Surrogate-model predictions

## magnesium oxide (MgO) (Fm-3m), interstitial sodium neighboring interstitial iron (Na_i–Fe_i)
ML-HSE results
binding energy of the complex (energy released on pairing) for (Fe_i-Na_i)⁰ from Fe_i⁰ + Na_i⁺ + e⁻: 0.34 eV

## zinc-blende GaAs (F-43m), Cu on Ga's site next to Ta on Ga's site
ML-estimated HSE results
remark: shallow levels aren't counted
(0/-) CTL above the VBM: 1.11 eV

## monoclinic HfO2, interstitial iron neighboring hafnium-site calcium (Fe_i–Ca_Hf)
ML-estimated HSE results
binding energy of the complex (energy released on pairing) for neutral defects: 5.02 eV

## monoclinic ZrO2, interstitial germanium (Ge_i) diffusion, q=-2
surrogate r²SCAN results
migration barrier: 1.86 eV

## w-AlN, interstitial hydrogen neighboring aluminum-site titanium (H_i–Ti_Al)
ML-predicted HSE results
remark: shallow levels aren't counted
(2+/0) CTL above the VBM: 2.3 eV

## cubic diamond (C), substitutional bismuth atom neighboring a substitutional boron atom (BiC–BC)
ML-estimated HSE results
remark: shallow levels aren't counted
(-/2-) CTL below the CBM: 0.33 eV

## theta-Al2O3, oxygen-site selenium neighboring oxygen-site carbon (SeO–CO)
ML-predicted HSE results
remark: shallow levels aren't counted
(-/2-) CTL above the VBM: 4.91 eV

## zinc-blende InP, interstitial manganese (Mn_i) diffusion, q=0
ML-estimated r²SCAN results
migration barrier: 0.73 eV

## tungstenite (WS2) (P63/mmc), tungsten-site magnesium neighboring tungsten-site lutetium (MgW–LuW)
surrogate HSE results
binding energy of the complex (energy released on pairing) for (Lu_W-Mg_W)⁰ from Lu_W⁻ + Mg_W⁰ + h⁺: 0.88 eV

## hexagonal BN, interstitial niobium (Nb_i) diffusion, q=+1
ML-predicted r²SCAN results
migration barrier: 0.39 eV

## hafnium zirconium oxide (HfZrO4) (Pc), oxygen-site silicon neighboring hafnium-site lanthanum (SiO–LaHf), chemically ordered alloy
estimated HSE results
remark: shallow levels aren't counted
(+/-) CTL below the CBM: 2.4 eV

## β-Ga2O3, gallium self-interstitial neighboring gallium-site scandium (Ga_i–Sc_Ga)
estimated HSE results
binding energy of the complex (energy released on pairing) for (Sc_Ga-Ga_i)³⁺ from Sc_Ga⁰ + Ga_i³⁺: 0.37 eV

## 4H-SiC, carbon-site antimony neighboring silicon-site boron (SbC–BSi)
ML-predicted HSE results
binding energy of the complex (energy released on pairing) for (B_Si-Sb_C)⁺ from B_Si⁰ + Sb_C⁺: 2.26 eV

## calcium fluoride (CaF2) (Fm-3m), calcium-site silicon neighboring calcium-site arsenic (SiCa–AsCa)
ML-HSE results
remark: shallow levels aren't counted
(-/3-) CTL above the VBM: 7.92 eV

## alpha-quartz GeO2 (P3121), Na on Ge's site next to Sn on Ge's site
ML-HSE results
binding energy of the complex (energy released on pairing) for neutral defects: 0.65 eV

## zinc-blende SiGe (F-43m), germanium-site vanadium neighboring silicon-site gallium, chemically ordered alloy
surrogate HSE results
binding energy of the complex (energy released on pairing) for neutral defects: 1.64 eV

## zinc telluride (ZnTe) (F-43m), zinc-site titanium neighboring zinc-site scandium (TiZn–ScZn)
ML-HSE results
remark: shallow levels aren't counted
(+/0) CTL above the VBM: 1.93 eV

## hexagonal La2O3, lanthanum-site potassium neighboring oxygen-site chlorine (KLa–ClO)
estimated HSE results
binding energy of the complex (energy released on pairing) for (Cl_O-K_La)²⁻ from Cl_O⁰ + K_La²⁻: 0.58 eV

## zinc-blende ZnS, zinc-vacancy-assisted migration of zinc-site nickel, q=-1
ML-estimated r²SCAN results
migration barrier: 1.3 eV

## zincite (ZnO), zinc-site lanthanum neighboring oxygen-site fluorine (LaZn–FO)
surrogate HSE results
binding energy of the complex (energy released on pairing) for neutral defects: -0.38 eV

## β-Si3N4 (P63/m), nitrogen-site oxygen neighboring silicon-site lanthanum (ON–LaSi)
ML-predicted HSE results
binding energy of the complex (energy released on pairing) for neutral defects: 5.03 eV

## rhombohedral LaAlO3 (R-3c), N on O's site next to interstitial Be
surrogate HSE results
binding energy of the complex (energy released on pairing) for (N_O-Be_i)⁶⁺ from N_O⁴⁺ + Be_i²⁺: -1 eV

## alpha-BeO, interstitial hydrogen neighboring oxygen-site sulfur (H_i–S_O)
estimated HSE results
binding energy of the complex (energy released on pairing) for Fermi level in the middle of the gap: 0.78 eV

## rutile TiO2, interstitial iron (Fe_i) diffusion, q=+1
estimated HSE results
migration barrier: 0.75 eV